Machine-learning estimates, not calculations

monoclinic HfO2 [P21/c], Cu on Hf's site next to Si on O's site
functional: ML-HSE06
remark: shallow levels aren't counted
E(-/2-) - E_VBM: 3.86 eV

wurtzite AlN [P6₃mc, hexagonal], complex formed by a La dopant on an Al site and a Mn dopant on an Al site
functional: ML-predicted HSE06
remark: shallow levels aren't counted
E(+/0) - E_VBM: 1.36 eV